# Properties predicted by machine learning for known or invented materials

## Y2PbSe5O15 (No. 1)
ML-DFT-r2SCAN results
Debye temperature from the first moment of the phonon density of states: 666 K

## YSeO4F (No. 12)
ML-DFT-r2SCAN results
Debye temperature from the first moment of the phonon density of states: 716 K

## TaHf3N4 (I4/mmm)
ML-DFT-r2SCAN results
Debye temperature from the first moment of the phonon density of states: 598 K

## Y5Sn3 (No. 193)
ML-DFT-r2SCAN results
Debye temperature from the first moment of the phonon density of states: 229 K

## AlTiN2 (No. 123)
ML-DFT-r2SCAN results
Debye temperature from the first moment of the phonon density of states: 818 K

## Cs2NbBi2Cl4 (No. 139)
ML-r2SCAN+rVV10 results
Debye temperature from the first moment of the phonon density of states: 219 K

## CoAl2Cr3S8 (No. 160)
ML-DFT-r2SCAN results
Debye temperature from the first moment of the phonon density of states: 508 K

## CrIrRuO6 (No. 102)
ML-r2SCAN+U results
Debye temperature from the first moment of the phonon density of states: 796 K

## CaY2F8 (No. 123)
ML-DFT-r2SCAN results
Debye temperature from the first moment of the phonon density of states: 501 K

## Mg6Zr3AlF27 (No. 2)
ML-DFT-r2SCAN results
Debye temperature from the first moment of the phonon density of states: 604 K

## KB12N12(N3) (No. 1)
ML-r2SCAN+rVV10 results
Debye temperature from the first moment of the phonon density of states: 1489 K

## Ca2AgF8 (No. 71)
ML-DFT-r2SCAN results
Debye temperature from the first moment of the phonon density of states: 488 K